# Machine-learning estimates for known or invented materials (not calculations)

[ML-DFT-HSE06] Mg3Cd3Te3Se2S (P3m1): ΔHf = -0.95 eV per atom
[ML-DFT-r2SCAN] BiCu6O8 (Fm-3m): ΔHf = -0.78 eV per atom
[ML-DFT-r2SCAN] Pb₂CaO₂Br₂ (Pnma, No. 62): ΔHf = -1.79 eV per atom
[ML-HSE06+D3] AsTeO4Br (Pna21): ΔHf = -0.99 eV per atom
[ML-DFT-r2SCAN] FeSiAs (P2₁/c, No. 14): ΔHf = -0.09 eV per atom
[ML-DFT-r2SCAN] AlYB₄ (Pbam, No. 55): ΔHf = -0.51 eV per atom
[ML-DFT-r2SCAN] HfMnIn5 (P4/mmm): ΔHf = -0.06 eV per atom
[ML-r2SCAN+rVV10] Si₃H₁₀CN₄O₂ (Cm, No. 8): ΔHf = -0.80 eV per atom